# ML estimates (not calculations)

Formula  Symmetry  System  Theory  Remark  Result
tetragonal Pt$_7$Ni$_6$FeGaY  No. 119  -  ML-r2SCAN meta-GGA  -  average interband dielectric loss factor ε″ over the 800–2500 nm band 45.9
CuZn7B24O48  P1  -  ML-r2SCAN meta-GGA  -  largest site-resolved magnetic moment 0.64 μB
Pm-3m NbIr$_3$(111)/Fm-3m PbF$_2$(110) Schottky contact  -  -  ML-r2SCAN+rVV10 with HSE06 band edges  this method failed a lab check  Schottky barrier height for holes 3.35 eV
tetragonal Zn$_4$Al$_8$Sc$_3$La$_3$  No. 119  -  ML-r2SCAN meta-GGA  -  first (lowest) plasmon energy 13.4 eV
Sr2CuPtBi4  Amm2  -  ML-r2SCAN+rVV10  -  Re ε$_r$ at 633 nm wavelength -0.4
Sc2TaFe3SiGe2  I-43m  -  ML-r2SCAN meta-GGA  -  universal anisotropy index A^U 0.33
orthorhombic PbSnSr$_2$O$_6$  No. 62  neutral Sr monovacancy, Sr-rich regime  ML-r2SCAN meta-GGA  -  change in total magnetization 0.63 μB
CaNiFeB2  I-4m2  -  ML-r2SCAN meta-GGA  -  electronic DOS at the Fermi energy 0.192 per eV per atom
CaGeF6  R-3  at 300 K  ML-r2SCAN meta-GGA  -  off-diagonal contribution to lattice thermal conductivity in percent 22.5
rhombohedral Zn$_2$NbTiSi$_2$  No. 166  -  ML-r2SCAN meta-GGA  -  interband ε$_2$ at 5 eV 13.6
monoclinic GeAs$_2$O$_4$  No. 14  -  ML-r2SCAN meta-GGA  -  total magnetic moment per atom 0.000 Bohr magnetons per atom
Sn3GeTe4S4  P21/c  -  ML-HSE06 hybrid DFT  -  predicted SOC-corrected band gap 0.82 eV
hexagonal Ni$_6$TiGe$_6$  No. 191  -  ML-r2SCAN meta-GGA  -  R(450 nm) 47.0 %
monoclinic TiLi$_2$GeS$_4$  No. 7  -  ML-r2SCAN meta-GGA  -  volume per atom 20.8 Å³ per atom
tetragonal AgAl$_3$Zn$_4$La$_2$  No. 115  -  ML-r2SCAN meta-GGA  -  predicted SOC-corrected band gap 0.00 eV
PaS2Cl  Cmcm  -  ML-r2SCAN+rVV10  -  total magnetic moment per atom 0.000 Bohr magnetons per atom